Surrogate-model predictions

With ML-HSE06, we obtain for Lu on Hf's site next to N on O's site in monoclinic HfO2 (P21/c) a binding energy for Lu_Hf(0) + N_O(+5) → Lu_Hf–N_O(+5) of 1.25 eV.
With estimated HSE06, we obtain for the nearest-neighbour pair of the F interstitial and one Mn atom in an interstitial position in silicon a binding energy, neutral complex from neutral partners of 1.8 eV.
With surrogate HSE06, we obtain for the Al_Ge-Na_i pair in diamond-cubic Ge a binding energy (attraction positive) for Al_Ge(-1) + Na_i(+1) → Al_Ge–Na_i(0) of 0.38 eV.
Calculations on Be at a site normally held by Al directly beside a single O interstitial in sapphire (Al2O3) with surrogate HSE06 yield a binding energy (positive if they attract) (Be_Al(-1) + O_i(0) → Be_Al–O_i(-1)) of 0.65 eV.